ML-r2SCAN+rVV10 with HSE06 band edges predicts that a film of Pb(001) on WO3(001) has an electron injection barrier of 0.26 eV.

ML-DFT (r2SCAN) predicts that Y3Co6CuNi3Pt3 (P1) has a ρ(300 K) of 31.4 micro-ohm cm.

ML-DFT (r2SCAN) predicts that a dilute P solute in Mg (I41/amd) has a solution enthalpy referenced to the pure solute element of -0.86 eV.

ML-r2SCAN+rVV10 predicts that the (11-22) surface of Ca2BiTlSe5 (P31m) has an ionization potential (IP) of 5.26 eV.

an ML model of a dielectric-dependent hybrid + spin-orbit coupling gives the La0.5Y0.5InO3/CaZrO3 interface, strained to KNbO3 (001) (remark: this method failed a lab check) a conduction band offset (CaZrO3 relative to La0.5Y0.5InO3) of 0.65 eV.

an ML model of the study of a defect (r2SCAN, against HSE06's band edges) gives substitutional N on the O site in Hf3GeO8 (I-42m) (remark: further charges may be stable) a mid-gap defect formation energy in the most favourable chemical-potential limit of 1.78 eV.

ML-DFT (r2SCAN) predicts that magnesium bismuthide (P4_2/nmc) has a static relative permittivity of 18.6.

an ML model of a dielectric-dependent hybrid + spin-orbit coupling predicts that the BiGaO3/BiAlO3 interface, strained to SrHf0.5Ge0.5O3 (001) (remark: this method failed a lab check) has a conduction band offset (BiAlO3 relative to BiGaO3) of -0.60 eV.